Estimated by a model fitted to DFT

{"compound": "BN", "space_group": "F-43m", "system": "Li-La pair (Li_i–La_B)", "method": "ML-estimated HSE", "E_bind (isolated defects minus complex) for (La_B–Li_i)⁺² from La_B⁺¹ + Li_i⁺¹ [eV]": 0.3}
{"compound": "monoclinic Ga2O3", "system": "Te-Mg pair (TeO–MgGa)", "method": "ML-estimated HSE", "E_bind (isolated defects minus complex) for (Mg_Ga–Te_O)⁺¹ from Mg_Ga⁻¹ + Te_O⁺² [eV]": 1.18}
{"compound": "ceria (CeO2)", "space_group": "Fm-3m", "system": "Cr-vacancy pair (Cr_i–V_O)", "method": "estimated HSE", "E_bind (isolated defects minus complex) for neutral pair from neutral constituents [eV]": 1.12}
{"compound": "α-quartz SiO2", "space_group": "P3221", "system": "K-Sn pair (K_i–Sn_Si)", "method": "estimated HSE", "E_bind (isolated defects minus complex) for (Sn_Si–K_i)⁺¹ from Sn_Si⁰ + K_i⁺¹ [eV]": 0.22}
{"compound": "CuAu-I ordered In0.5Ga0.5As", "space_group": "P-4m2", "system": "vacancy-Al pair (VIn–AlGa), an ordered alloy", "method": "surrogate HSE", "E_bind (isolated defects minus complex) for (Al_Ga–V_In)⁻¹ from Al_Ga⁰ + V_In⁻¹ [eV]": 0.07}
{"compound": "hexagonal La2O3", "space_group": "P-3m1", "system": "vacancy-Mg pair (VO–MgLa)", "method": "ML-HSE", "E_bind (isolated defects minus complex) for n-type limit, E_F = E_c [eV]": -0.15}
{"compound": "beta-Si3N4", "system": "Te-P pair (TeN–PSi)", "method": "estimated HSE", "E_bind (isolated defects minus complex) for (P_Si–Te_N)⁻⁴ from P_Si⁻³ + Te_N⁻¹ [eV]": 1.76}
{"compound": "monoclinic HfO2", "space_group": "P21/c", "system": "Co-S pair (Co_i–S_O)", "method": "estimated HSE", "E_bind (isolated defects minus complex) for (S_O–Co_i)⁻² from S_O⁻¹ + Co_i⁻¹ [eV]": 0.59}